Learned estimates of DFT results for real and hypothetical materials (not simulated directly):

Q: What does ML-DFT-r2SCAN give for ordered SrMg0.5Zn1.5 [Imm2]?
A: The estimated VBM–CBM gap is 0.0 eV.

Q: What does ML-DFT-r2SCAN give for Sc2UO6 [C2/c]?
A: The B_0 is 155 GPa.

Q: What does ML-r²SCAN+rVV10 give for melt-quenched amorphous magnesium-niobium-arsenic-selenium (23 at.% Mg, 18 at.% Nb, 15 at.% As and 44 at.% Se) (remark: a learned potential made the glass)?
A: The density (d) is 4.5 g/cc.

Q: What does ML-r²SCAN+rVV10 give for the ZrTe2Br2 bilayer (remark: this method failed a lab check)?
A: The ideal work of separation is 0.23 J/m².

Q: What does ML-r²SCAN on a learned potential's paths give for migration of the Rh vacancy in LaScCu8Rh2 [Cmmm] (path: the easiest)?
A: The E_mig is 1.7 eV.

Task: estimate the ML model of a learned potential result for melt-quenched amorphous Mg31.1Al11.9Si2.7O54.3.
Answer: mass per unit volume 2.9 g/cc

Q: What does ML-DFT-r2SCAN give for melt-quenched amorphous Hf19.9Ge15O55.3N9.8 (remark: a learned potential made the glass)?
A: The low-frequency dielectric constant is 15.

Task: estimate the ML model of a dielectric-dependent hybrid with spin–orbit coupling result for the interface of KTaO3 with PbZrxTi1−xO3 (x = 0.5) grown on SrZr0.5Hf0.5O3(001) (remark: this method failed a lab check).
Answer: conduction band offset E_c(PbZr0.5Ti0.5O3) − E_c(KTaO3) 0.4 eV

Task: estimate the ML-DFT-r2SCAN result for amorphous S45La35Mg20 oxynitride with 8% N (remark: a learned potential made the glass).
Answer: estimated E_gap (incl. tail states) 3.7 eV

Q: What does ML-r²SCAN+U give for SrInTaO5 [C2/c]?
A: The B_0 is 105 GPa.

Q: What does ML-r²SCAN+rVV10 with HSE06 band edges give for 1L SnS2 on an Al(111) electrode (remark: this method failed a lab check)?
A: The electron Schottky barrier is 0.9 eV.

Q: What does ML-r²SCAN+rVV10 give for IrCu3 [Pnnm]?
A: The estimated VBM–CBM gap is 0.0 eV.

Task: estimate the ML-r²SCAN+rVV10 with HSE06 band edges result for Sn on Al's site in Ag2InAlTe4 [I-4] (in the growth that favours it most) (remark: further charges may be stable).
Answer: formation energy with the Fermi level at midgap 0.6 eV

Task: estimate the ML-DFT-r2SCAN result for the (001) surface of Al3GaAg2GeO9 [C2/m].
Answer: ionization potential (IP) 4.2 eV

Task: estimate the ML-DFT-PBEsol result for Sc3Ir3ZnP2 [P-62m].
Answer: B_0 186 GPa

Q: What does ML-DFT-r2SCAN give for a neutral vacancy on the Fe sublattice in Lu4FeSb2S10 [Pbcm] (Fe-rich)?
A: The E_form is 0.4 eV.